ML estimates for real and hypothetical materials

Task: estimate the ML-r2SCAN on a learned potential's paths result for Al migration by the vacancy mechanism in YAlN2 in I-42d (charge: 2, path: the easiest).
Answer: diffusion barrier 2.20 eV

Q: What does ML-r2SCAN on a learned potential's paths give for Bi migration by the vacancy mechanism in Bi2W2O9 in P-1 (charge: 3, path: the easiest)?
A: The diffusion barrier is 2.08 eV.

Q: What does ML-r2SCAN on a learned potential's paths give for Sn migration by the vacancy mechanism in CrTi3Sn4 in Pm-3m (path: the easiest)?
A: The diffusion barrier is 0.55 eV.

Q: What does ML-r2SCAN on a learned potential's paths give for Zn_i diffusion in Co2AuZn3 in Cmmm, #65 (path: the easiest)?
A: The diffusion barrier is 0.13 eV.

Task: estimate the ML-r2SCAN on a learned potential's paths result for Ba migration by the vacancy mechanism in Ba2GeO4 in Pbam (charge: 2, path: the easiest).
Answer: diffusion barrier 0.58 eV

Q: What does ML-r2SCAN on a learned potential's paths give for Ba_i diffusion in Ba3Ag2S4 in C2/m, #12 (ion charge: 2, path: the easiest)?
A: The diffusion barrier is 0.90 eV.

Task: estimate the ML-r2SCAN on a learned potential's paths result for iridium vacancy migration in Ir3Co in Pm-3n, #223 (path: the easiest).
Answer: diffusion barrier 2.00 eV

Task: estimate the ML-r2SCAN on a learned potential's paths result for Tc migration by the interstitial mechanism in GeTcO4 in I41md (charge: 4, path: the easiest).
Answer: diffusion barrier 1.01 eV